These notes report only estimates from a machine-learned model of what the named methods would give, not calculations or measurements. Some random noise has been added.

Using ML-predicted r2SCAN, we find that the dopant segregation energy (best interface site relative to the semiconductor interior, negative if the interface is preferred) for the Sr5Ge3/Si(110) heterointerface hosting Au at an interstitial site (remark: an idealized interface) is about -3.4 eV.
Q: What is the ML-predicted r2SCAN bulk-to-interface segregation energy for N on the Si sublattice at the interface of Ni3Ge on Si(110) (remark: an idealized interface)? A: -3.3 eV.
For substitutional Mg on the Si site at the interface that Si(111) forms with NbPt2 (remark: an idealized interface), the interfacial dopant segregation energy at the ML-predicted r2SCAN level of theory is about -2.44 eV.
Note on the Nb interstitial where Ba (bcc) meets Si(001) (remark: an idealized interface): segregation energy (minimum dopant energy over interface sites minus its energy within the semiconductor) with ML-predicted r2SCAN is about -1.0 eV.
Using ML-predicted r2SCAN, we find that the segregation energy (minimum dopant energy over interface sites minus its energy within the semiconductor) for Be occupying one Ge site placed at the PdCu-on-Ge(001) interface (remark: an idealized interface) is -1.0 eV.
ML-predicted r2SCAN puts the dopant segregation energy (positive if the dopant prefers the semiconductor interior to every interface site) for an interstitial Nb atom at the plane of contact between TaNi2 and SiGe(001) (remark: an idealized interface) at about -2.3 eV.
The ML-predicted r2SCAN result for the segregation energy (energy change on moving the dopant from inside the semiconductor to its most stable interface site) of a single F interstitial at the interface between Pd (fcc) and SiGe(001) (remark: an idealized interface) is -0.60 eV.
Note that the ML-predicted r2SCAN interfacial segregation energy (energy at the preferred interface site, taking the semiconductor interior as zero) for an extra Mn atom between lattice sites located at the Si(001)/amorphous HfO2 boundary (remark: an idealized interface; a learned potential made the glass) is -0.2 eV.
For reference, the ML-predicted r2SCAN bulk-to-interface segregation energy for the O_i defect at the interface between Mo3Si (A15) and Ge(111) (remark: an idealized interface) is -0.36 eV.
